Properties predicted by machine learning for real and hypothetical materials:

formula & space group & functional & k-linear conduction-band spin-splitting coefficient [eV Å] \\
\hline
Cu$_{3}$TaSe$_{2}$S$_{2}$ & Cmm2 & ML-r2SCAN+SOC & 0.2590 \\
C30H30N8O6 & P-1 & ML-r2SCAN+SOC & 0.0000 \\
AlGeS & R$\bar{3}$m & ML-r2SCAN+SOC & 0.0000 \\
TaO(VO4) & P21/c & ML-r2SCAN+SOC & 0.0000 \\
KBrCl6 & R-3m & ML-r2SCAN+SOC & 0.0000 \\
Ba4Na2Ca2La2O13 & Imm2 & ML-r2SCAN+SOC & 0.0719 \\
C6H18N2O6P2 & P21/c & ML-r2SCAN+SOC & 0.0000 \\
MgH$_{18}$C$_{29}$I$_{4}$N$_{13}$ & P2$_{1}$/c & ML-r2SCAN+SOC & 0.0000 \\
B15H10BrFO2S & P-1 & ML-r2SCAN+SOC & 0.0000 \\
Ra$_{2}$HfO$_{4}$ & I4/mmm & ML-r2SCAN+SOC & 0.0000 \\
C$_{28}$H$_{40}$Mg$_{2}$ & P$\bar{1}$ & ML-r2SCAN+SOC & 0.0000 \\
Sr$_{2}$GaGeP & P2$_{1}$/m & ML-r2SCAN+SOC & 0.0000 \\
K2BaSr14B8Se2O34 & P3 & ML-r2SCAN+SOC & 0.0407 \\
TlGa(BO3)2 & R-3 & ML-r2SCAN+SOC & 0.0000 \\
Li$_{3}$Cd$_{2}$NbO$_{6}$ & Fddd & ML-r2SCAN+SOC & 0.0000 \\
Rb$_{5}$BiO$_{5}$ & Fm$\bar{3}$m & ML-r2SCAN+SOC & 0.0000 \\
BaSr$_{2}$GeCl$_{8}$ & Pmmm & ML-r2SCAN+SOC & 0.0000 \\
Cs$_{4}$Sn$_{4}$Se$_{3}$S$_{3}$ & P2$_{1}$/c & ML-r2SCAN+SOC & 0.0000 \\
BiAlTa2O8 & P-3m1 & ML-r2SCAN+SOC & 0.0000 \\
P$_{10}$H$_{4}$In$_{2}$O$_{7}$S & P$\bar{1}$ & ML-r2SCAN+SOC & 0.0000 \\
Ag$_{2}$BiAlO$_{4}$ & P$\bar{3}$m1 & ML-r2SCAN+SOC & 0.0000 \\
Ra$_{8}$In$_{8}$O$_{19}$ & Cm & ML-r2SCAN+SOC & 0.0912 \\
C$_{16}$H$_{17}$FO$_{5}$ & P$\bar{1}$ & ML-r2SCAN+SOC & 0.0000 \\
In$_{2}$GeCl$_{8}$ & C2/m & ML-r2SCAN+SOC & 0.0000 \\